LaRuSc2 (R-3m) was studied in ML-r2SCAN, where its plasma frequency equals 3.27 eV.
Cd3Ga6Bi4S18 (P-1) was studied in ML-r2SCAN (remark: without LO-TO splitting), where its top optical phonon equals 384 cm-1.
Within an ML model of the study of adsorption in HSE06 (starting from r2SCAN's structures), the (120) surface of LaBaN4 (C2) is found to have an adsorption energy of F by HSE06 of -1.84 eV.
Within ML-r2SCAN+rVV10, a bilayer of BaB2Te6 (remark: this method failed a lab check) is found to have a work of separation of 0.341 J/m².
SnTlRbTe2S (C2/m) was studied in ML-r2SCAN+rVV10, where its estimated band gap equals 1.28 eV.
Within ML-r2SCAN+rVV10, Mg21.8Sn12.6In7.5O58.2 glass (remark: a learned potential made the glass) is found to have a Young's modulus of 127 GPa.
Within ML-r2SCAN, quasi-harmonic to first order, NiCa8 (I4/mmm) is found to have a mean linear thermal expansion at 300 K by r2SCAN of 18.8 10⁻⁶/K.
Within ML-r2SCAN, an Al3Re gate on Al2O3 (remark: a learned potential made the glass) is found to have a unrelaxed work of separation of 1.72 J/m².
Ga5Nb7HfSi7Ge2 (P4/mmm) was studied in ML-r2SCAN+rVV10, where its bulk modulus equals 167 GPa.
Within ML-HSE06 + SOC, the In0.375Al0.625P0.9375Sb0.0625/MgS interface, strained to ZnTe (001) (remark: this method failed a lab check) is found to have a hole barrier from the first layer into the second of 1.97 eV.
La16.4Zr10.2Sr9Si3.5O60.9 glass was studied in ML-r2SCAN+rVV10 (remark: a learned potential made the glass), where its density equals 5.35 g/cm³.
Within ML-r2SCAN, the (110) surface of Hf2MoMg (P4/mmm) is found to have an adsorption energy of H by r2SCAN of -1.10 eV.
The (11-20) surface of AlMn3BiBaO7 (P31c) was studied in ML-r2SCAN+U+rVV10, where its ionization energy equals 4.65 eV.
Within ML-r2SCAN+rVV10 with HSE06 band edges, TaVO5 (010) on top of TiS2 (0001) is found to have a valence offset (film less substrate) of -2.86 eV.
Within ML-r2SCAN, CaGeN2 (Pna21) (temperature: 300) is found to have a mean lattice thermal conductivity with one isotope of each element at 300 K by the Boltzmann equation in r2SCAN of 10.3 W/(m K).
Within ML-r2SCAN on a learned potential's paths, Zn vacancy hopping in zinc orthotitanate (Zn2TiO4) (Imma) (ion charge: 2, path: the easiest) is found to have a migration barrier of 0.28 eV.
Antisite S on the Zn sublattice (SZn) in Zn3Se2S (Cc) was studied in ML-r2SCAN+rVV10 with HSE06 band edges (remark: further charges may be stable), where its transition level above valence band (0/-1) equals 1.63 eV.
TiPd2TlO5 (Pmmm) was studied in ML-r2SCAN, where its estimated band gap equals 0.00 eV.
Th2La2O7 (Fd-3m) was studied in ML-r2SCAN+rVV10 (remark: without LO-TO splitting), where its top optical phonon equals 618 cm-1.
Within ML-r2SCAN+rVV10, Mg4InN6C2F (P21/m) is found to have an estimated band gap of 2.38 eV.
An isolated Ti solute atom in iridium (Ir) (Fm-3m) was studied in ML-r2SCAN, where its heat of solution from its element equals -2.86 eV.
MgYO3 (Fmmm) was studied in ML-r2SCAN+U, where its mean electron mass equals 0.96 m_e.
An Al atom occupying a B lattice site (AlB) in Ba2CaB2O6 (C2/m) was studied in ML-HSE06 (remark: further charges may be stable), where its transition level above valence band (+1/0) equals 0.73 eV.
Within ML-r2SCAN, a Pb3Pt gate on SiO2 (remark: a learned potential made the glass; this method failed a lab check) is found to have an effective work function of 3.84 eV.
Within ML-r2SCAN+U, Be23CrO24 (P3m1) is found to have a hole mass of 20.4 m_e.
Ga2Au3Sr2 (Cmcm) was studied in ML-r2SCAN, where its estimated band gap equals 0.00 eV.
Y5CrSiPt4O12 (Pmmm) was studied in ML-HSE06, where its energy of formation equals -2.58 eV/atom.
The (010) surface of BiSbO3 (P-1) was studied in ML-r2SCAN+D4, where its ionization energy equals 5.19 eV.
Within ML-r2SCAN with HSE06's shift, amorphous Hf40Al23Mg19Ta18 oxide (remark: a learned potential made the glass; this method failed a lab check) is found to have an estimated Tauc gap of 5.14 eV.
NiYBC (P4/nmm) was studied in ML-r2SCAN, where its plasma frequency equals 3.11 eV.
Within ML-r2SCAN, UNa2TeO7 (Imma) (calculated at 300 K) is found to have an isotopically pure lattice thermal conductivity of 1.83 W/(m K).
The (0001) surface of CsAcMo2O8 (P-3m1) was studied in ML-r2SCAN, where its ionization energy equals 6.50 eV.